Estimates for ideal, clean interfaces

surrogate r²SCAN+rVV10 predicts that monoclinic Pd5B2(100) grown on rhombohedral MgPSe3(0001) (remark: this method failed a lab check: work of separation) has a work of separation of 1.04 J/m².
surrogate r²SCAN+rVV10 gives the interface between Ba(110) and lithiophosphate-type Li3PO4(010) (remark: this method failed a lab check: a work of adhesion's change between two substrates) a work of separation of 0.48 J/m².
surrogate r²SCAN+rVV10 predicts that cubic ZrIr3(100) grown on orthorhombic PtGe2(110) has a work of separation of 3.88 J/m².
surrogate r²SCAN+rVV10 gives orthorhombic SrSn(010) grown on face-centered cubic Pd(100) a work of separation of 2.36 J/m².
surrogate r²SCAN+rVV10 predicts that Fd-3m Bi2Ir2O7(100) on Pm-3m Ni3Ge(100) has a work of separation of 2.56 J/m².
surrogate r²SCAN+rVV10 predicts that tetragonal Ta2Ni(211) grown on orthorhombic YSi(010) has a work of separation of 3.1 J/m².
surrogate r²SCAN+rVV10 predicts that the interface between Pd(111) and lithium metasilicate-type Li2SiO3(100) (remark: this method failed a lab check: a work of adhesion's change between two substrates) has a work of separation of 0.65 J/m².
surrogate r²SCAN+rVV10 gives orthorhombic CaTiO3(100) grown on tetragonal ZnSiAs2(110) a work of separation of 1.43 J/m².
surrogate r²SCAN+rVV10 gives monoclinic Pd7Se2(10-1) grown on cubic YIr2(100) a work of separation of 3.5 J/m².
surrogate r²SCAN+rVV10 predicts that NaCl-type KI(110) grown on sillenite-type Bi12SiO20(110) has a work of separation of 0.6 J/m².
surrogate r²SCAN+rVV10 predicts that trigonal HfTe2(0001) grown on tetragonal Pt2Si(101) has a work of separation of 1.21 J/m².
surrogate r²SCAN+rVV10 gives cubic TbHg(100) grown on face-centered cubic Rh(111) a work of separation of 4.21 J/m².
surrogate r²SCAN+rVV10 predicts that body-centered cubic Mo(111) grown on cubic TaC(100) has a work of separation of 3.1 J/m².
surrogate r²SCAN+rVV10 gives β-DyH2(111) grown on hexagonal SrCuAs(0001) (remark: this method failed a lab check: work of separation) a work of separation of 0.77 J/m².
surrogate r²SCAN+rVV10 predicts that I4/mmm Dy2O2Te(101) on Cmc21 K2Se3(110) has a work of separation of 0.55 J/m².
surrogate r²SCAN+rVV10 predicts that the interface between La(111) and tungsten carbide-type MoC(10−11) (remark: this method has passed no lab check, and failed one on pairs that react) has a work of separation of 3.03 J/m².
surrogate r²SCAN+rVV10 gives cubic CoSi(110) grown on body-centered cubic Li(110) a work of separation of 2.3 J/m².
surrogate r²SCAN+rVV10 gives tetragonal SnO(001) grown on rhombohedral KSmS2(10-14) a work of separation of 0.28 J/m².
surrogate r²SCAN+rVV10 gives B1 TbTe(100) grown on cubic RuAl(110) a work of separation of 2.12 J/m².
surrogate r²SCAN+rVV10 gives hexagonal Mn5Ge3(10-10) grown on tetragonal CdZnTe2(100) [zincblende (110)] (remark: this method failed a lab check: work of separation) a work of separation of 0.94 J/m².
surrogate r²SCAN+rVV10 gives Im-3m W(110) on Pm-3m NdCd(100) a work of separation of 3.27 J/m².
surrogate r²SCAN+rVV10 predicts that P63/mcm Hf5Ge3(0001) on R-3m RbHoO2(10-14) (remark: this method failed a lab check: work of separation) has a work of separation of 1.68 J/m².
surrogate r²SCAN+rVV10 predicts that P63/mmc Ta4AlC3(0001) on R-3m Pt2Te3(0001) has a work of separation of 2.09 J/m².
surrogate r²SCAN+rVV10 gives cubic Ge(110) grown on hexagonal CaIn2P2(10-10) a work of separation of 0.87 J/m².